Estimates for ideal, clean interfaces

SrNb2O6(010) [P21/c] on top of BaB2Se6(001) [Cmce]; ML-r²SCAN+rVV10; separation work 0.4 J/m²
MoC(11-20) [P-6m2] on top of Li(100) [Im-3m]; ML-r²SCAN+rVV10; separation work 2.5 J/m²
SrPd5(11-21) [P6/mmm] on top of ZrO2(110) [Pca21]; ML-r²SCAN+rVV10 (remark: this method failed a lab check: work of separation); separation work 1.6 J/m²
Nb4AlC3(0001) [P63/mmc] on top of SrAu2O4(112) [I41/a]; ML-r²SCAN+rVV10 (remark: this method failed a lab check: work of separation); separation work 5.5 J/m²